To the reader: each result here is what a machine-learned model estimates the named functional would give, not a calculation or measurement. Some random noise has been added.

For reference, the ML-estimated hybrid DFT (HSE06) total complex binding energy (summed formation energies of the neutral constituents minus that of the neutral cluster) for a vacancy whose nearest neighbours include two Al and one S in diamond cubic elemental silicon is 5.39 eV.
Evaluating the binding energy (positive if they attract) (between neutral defects) for the Coᵢ-Pdᵢ complex in zinc-blende Si₀.₅Ge₀.₅ (F4̄3m, alloy in an ordered configuration) with ML-estimated hybrid DFT (HSE06) gives about 1.1 eV.
Entry for tantalum at an interstitial site adjacent to a substitutional hydrogen impurity at the silicon site in zinc-blende Si0.5Ge0.5 (ordered alloy phase): ML-estimated hybrid DFT (HSE06) binding energy (positive if they attract) (between neutral defects) = 2.3 eV.
The ML-estimated hybrid DFT (HSE06) prediction for the pairing energy for neutral pair from neutral constituents (energy cost of separating the pair) of the (Cr$_{Si}$ + Sb$_{Ge}$) complex in zincblende SiGe (modeled as an ordered alloy) is 1.5 eV.
In this work, the incremental interstitial binding energy for interstitial F attached to the dopant-decorated vacancy Se4V in α-Ge (remark: all defects neutral) at the ML-estimated hybrid DFT (HSE06) level is 1.32 eV.
Next is Mg at the Ge position complexed with interstitial Li in zinc-blende Si₀.₅Ge₀.₅ (an ordered alloy), where ML-estimated hybrid DFT (HSE06) puts the binding energy of the complex (isolated defects minus complex) for neutral pair from neutral constituents at 1.82 eV.
Question: For one Pd atom in an interstitial position bound to the As2V complex in diamond cubic Si (Fd-3m), what is the attachment energy (one extra neutral interstitial joining a neutral cluster, positive if bound) in ML-estimated hybrid DFT (HSE06)? Answer: 3.2 eV.
Within the ML-estimated hybrid DFT (HSE06) approximation, the binding energy (neutral defects, positive means attraction) for C on Ge's site next to Mg on Ge's site in diamond-cubic Ge (Fd-3m) takes the value 1.5 eV.
The ML-estimated hybrid DFT (HSE06) number for the binding energy E_b (positive if bound) for neutral defects of In on Ge's site next to interstitial Zn in zinc-blende SiGe (F-43m, an ordered alloy) is about 1.90 eV.
The Eb (neutral defects, positive = bound) for the Pt_Si–Ag_Si pair in zincblende Si0.5Ge0.5 (an ordered alloy), according to ML-estimated hybrid DFT (HSE06), is about 0.3 eV.
According to ML-estimated hybrid DFT (HSE06), the binding energy (positive if they attract) (between neutral defects) for Ru on Si's site next to S on Si's site in zinc-blende SiGe (F-43m, an ordered alloy) equals about 1.3 eV.
Evaluating the neutral-interstitial binding energy for a vacancy whose nearest neighbours include four C in germanium with a single Ti interstitial attached with ML-estimated hybrid DFT (HSE06) gives 5.27 eV.
The entry for a defect pair of N at the Si position and Pt at the Ge position in zinc-blende SiGe (compositionally ordered alloy) records the ML-estimated hybrid DFT (HSE06) binding energy (positive if they attract) (between neutral defects) as 1.19 eV.
Here the complex binding energy (energy released on pairing) for neutral pair from neutral constituents for Cr on Ge's site next to Na on Ge's site in diamond-cubic Ge (Fd-3m) is given by ML-estimated hybrid DFT (HSE06) as 1.67 eV.
